# A fitted model's guesses for materials that may not exist

We ran ML-PBE0 on trigonal Ti₂Pb₂K₂O₇ [P3̄] and found that its static k value is 11.

When orthorhombic Ga₂Sr₃O₆ [Cmc2₁] is calculated with ML-r2SCAN, the predicted VBM–CBM gap is 3.3 eV.